# Approximate values from a learned model for possibly hypothetical materials

According to ML-HSE06+SOC, In0.125Ga0.875As0.6875P0.3125/AlAs0.125P0.875 on In0.25Al0.75As(001) (remark: this method failed a lab check) has a conduction band offset ΔEc (positive if lower in In0.125Ga0.875As0.6875P0.3125) of -0.15 eV.

According to ML-HSE06+SOC, the Al0.5625Ga0.4375N/In0.25Al0.75N heterojunction grown on Cd0.0625Zn0.9375O(0001) (remark: this method failed a lab check) has a conduction band offset ΔEc (positive if lower in Al0.5625Ga0.4375N) of -0.44 eV.

At the ML-HSE06+SOC level, the In0.125Ga0.875As0.0625Sb0.9375/In0.5Al0.5As0.6875Sb0.3125 heterojunction grown on InAs0.9375Sb0.0625(001) (remark: this method failed a lab check) shows a conduction band offset ΔEc (positive if lower in In0.125Ga0.875As0.0625Sb0.9375) of -0.03 eV.

At the ML-HSE06+SOC level, the In0.125Ga0.875As/GaAs0.25P0.75 heterojunction grown on InP(001) (remark: this method failed a lab check) shows a conduction band offset ΔEc (positive if lower in In0.125Ga0.875As) of 0.31 eV.

According to ML-HSE06+SOC, the Hg0.5Cd0.5S/In0.875Al0.125As heterojunction grown on InP(110) (remark: this method failed a lab check) has a conduction band offset ΔEc (positive if lower in Hg0.5Cd0.5S) of 0.44 eV.

At the ML-HSE06+SOC level, AlAs0.75P0.25/Al0.6875Ga0.3125As on AlAs0.75P0.25(001) (remark: this method failed a lab check) shows a conduction band offset ΔEc (positive if lower in AlAs0.75P0.25) of 0.25 eV.

According to ML-HSE06+SOC, In0.8125Al0.1875As0.375P0.625/In0.875Al0.125As0.25P0.75 on GaP(001) (remark: this method failed a lab check) has a conduction band offset ΔEc (positive if lower in In0.8125Al0.1875As0.375P0.625) of -0.03 eV.

At the ML-HSE06+SOC level, Al0.125Ga0.875Sb/In0.3125Al0.6875Sb on InP(001) (remark: this method failed a lab check) shows a conduction band offset ΔEc (positive if lower in Al0.125Ga0.875Sb) of -0.09 eV.

At the ML-HSE06+SOC level, the AlAs0.1875P0.1875Sb0.625/InAs0.375P0.625 heterojunction grown on InP(001) (remark: this method failed a lab check) shows a conduction band offset ΔEc (positive if lower in AlAs0.1875P0.1875Sb0.625) of -0.72 eV.

According to ML-HSE06+SOC, the MgS0.25Te0.75/In0.25Al0.75As0.625P0.375 heterojunction grown on In0.75Al0.25Sb(110) (remark: this method failed a lab check) has a conduction band offset ΔEc (positive if lower in MgS0.25Te0.75) of -1.00 eV.

According to ML-HSE06+SOC, GaAs/ZnS0.3125Se0.5625Te0.125 on InP(001) (remark: this method failed a lab check) has a conduction band offset ΔEc (positive if lower in GaAs) of 0.36 eV.

At the ML-HSE06+SOC level, InP/In0.1875Al0.125Ga0.6875P on GaAs(001) (remark: this method failed a lab check) shows a conduction band offset ΔEc (positive if lower in InP) of 0.33 eV.

According to ML-HSE06+SOC, Ge/In0.125Al0.875As0.375Sb0.625 on InAs(001) (remark: this method failed a lab check) has a conduction band offset ΔEc (positive if lower in Ge) of 1.01 eV.

According to ML-HSE06+SOC, the ZnS0.0625Se0.875Te0.0625/ZnSe heterojunction grown on GaAs(001) (remark: this method failed a lab check) has a conduction band offset ΔEc (positive if lower in ZnS0.0625Se0.875Te0.0625) of 0.00 eV.

At the ML-HSE06+SOC level, Al0.0625Ga0.9375As/AlAs0.875P0.125 on In0.125Ga0.875As(001) (remark: this method failed a lab check) shows a conduction band offset ΔEc (positive if lower in Al0.0625Ga0.9375As) of 0.07 eV.

At the ML-HSE06+SOC level, the Al0.8125Ga0.1875P/In0.1875Al0.6875Ga0.125As heterojunction grown on GaAs(001) (remark: this method failed a lab check) shows a conduction band offset ΔEc (positive if lower in Al0.8125Ga0.1875P) of 0.47 eV.

According to ML-HSE06+SOC, the Al0.375Ga0.625Sb/In0.75Al0.25As heterojunction grown on InAs(001) (remark: this method failed a lab check) has a conduction band offset ΔEc (positive if lower in Al0.375Ga0.625Sb) of -0.93 eV.

At the ML-HSE06+SOC level, the In0.625Ga0.375As0.625Sb0.375/In0.0625Al0.6875Ga0.25Sb heterojunction grown on GaSb(110) (remark: this method failed a lab check) shows a conduction band offset ΔEc (positive if lower in In0.625Ga0.375As0.625Sb0.375) of 1.17 eV.

At the ML-HSE06+SOC level, the AlAs0.6875P0.3125/ZnS0.5Se0.5 heterojunction grown on GaAs(110) (remark: this method failed a lab check) shows a conduction band offset ΔEc (positive if lower in AlAs0.6875P0.3125) of -0.13 eV.

According to ML-HSE06+SOC, the Hg0.5625Cd0.3125Mg0.125S0.375Se0.625/Al0.5Ga0.5Sb heterojunction grown on GaSb(001) (remark: this method failed a lab check) has a conduction band offset ΔEc (positive if lower in Hg0.5625Cd0.3125Mg0.125S0.375Se0.625) of 1.42 eV.

According to ML-HSE06+SOC, the In0.4375Ga0.5625As/AlAs0.1875Sb0.8125 heterojunction grown on AlSb(001) (remark: this method failed a lab check) has a conduction band offset ΔEc (positive if lower in In0.4375Ga0.5625As) of 1.23 eV.

According to ML-HSE06+SOC, the In0.3125Ga0.6875As0.375Sb0.625/In0.875Al0.0625Ga0.0625Sb heterojunction grown on GaSb(001) (remark: this method failed a lab check) has a conduction band offset ΔEc (positive if lower in In0.3125Ga0.6875As0.375Sb0.625) of 0.35 eV.

At the ML-HSE06+SOC level, the GaAs0.75P0.25/Al0.8125Ga0.1875As heterojunction grown on GaAs0.375P0.625(001) (remark: this method failed a lab check) shows a conduction band offset ΔEc (positive if lower in GaAs0.75P0.25) of -0.32 eV.

At the ML-HSE06+SOC level, the In0.4375Al0.5625As0.9375P0.0625/In0.75Al0.1875Ga0.0625P heterojunction grown on InP(001) (remark: this method failed a lab check) shows a conduction band offset ΔEc (positive if lower in In0.4375Al0.5625As0.9375P0.0625) of -0.08 eV.

At the ML-HSE06+SOC level, CdTe/Hg0.4375Mg0.5625Te on CdTe(110) (remark: this method failed a lab check) shows a conduction band offset ΔEc (positive if lower in CdTe) of -0.09 eV.

At the ML-HSE06+SOC level, the GaSb/In0.3125Al0.6875As heterojunction grown on InP(001) (remark: this method failed a lab check) shows a conduction band offset ΔEc (positive if lower in GaSb) of -0.12 eV.

At the ML-HSE06+SOC level, the In0.75Ga0.25As0.8125Sb0.1875/In0.5Al0.5As heterojunction grown on GaSb(110) (remark: this method failed a lab check) shows a conduction band offset ΔEc (positive if lower in In0.75Ga0.25As0.8125Sb0.1875) of 0.38 eV.

At the ML-HSE06+SOC level, the AlSb/In0.625Al0.25Ga0.125Sb heterojunction grown on GaSb(001) (remark: this method failed a lab check) shows a conduction band offset ΔEc (positive if lower in AlSb) of -0.33 eV.

According to ML-HSE06+SOC, the In0.5Ga0.5As0.6875Sb0.3125/In0.0625Al0.9375As heterojunction grown on GaSb(001) (remark: this method failed a lab check) has a conduction band offset ΔEc (positive if lower in In0.5Ga0.5As0.6875Sb0.3125) of 0.62 eV.

At the ML-HSE06+SOC level, the Hg0.0625Zn0.75Cd0.1875S0.75Te0.25/Ge heterojunction grown on Ge(110) (remark: this method failed a lab check) shows a conduction band offset ΔEc (positive if lower in Hg0.0625Zn0.75Cd0.1875S0.75Te0.25) of 0.10 eV.

At the ML-HSE06+SOC level, the CdSe0.8125Te0.1875/In0.8125Al0.1875As heterojunction grown on ZnTe(001) (remark: this method failed a lab check) shows a conduction band offset ΔEc (positive if lower in CdSe0.8125Te0.1875) of -0.07 eV.

At the ML-HSE06+SOC level, GaN/Cd0.1875Zn0.8125O on ZnO(10−10) (remark: this method failed a lab check) shows a conduction band offset ΔEc (positive if lower in GaN) of -0.70 eV.